Estimates for ideal, clean interfaces

crystal & method & remark & work of separation (WoS) [J/m^2] \\
\hline
SrZnF4(001)/LiF(100) interface & ML-r2SCAN+rVV10 & - & 0.59 \\
CoGe2(110)/ZnCl2(100) interface & ML-r2SCAN+rVV10 & this method failed a lab check: work of separation & 0.96 \\
cubic TaN(100)/NaRhO2(10-14) interface & ML-r2SCAN+rVV10 & this method failed a lab check: work of separation & 2.9 \\
LiPb(10-11)/RbBr(100) interface & ML-r2SCAN+rVV10 & this method failed a lab check: work of separation & 0.3 \\
TaO2(110)/Ag5SbS4(110) interface & ML-r2SCAN+rVV10 & this method failed a lab check: work of separation & 1.03 \\
TmIn3(111)/TaSi2(0001) interface & ML-r2SCAN+rVV10 & - & 2.36 \\
Cu2SnTe3(101)/Cr2AlC(0001) interface & ML-r2SCAN+rVV10 & - & 2.8 \\
P4/mmm FePd(001) on Pnnm CrB4(101) & ML-r2SCAN+rVV10 & - & 4.53 \\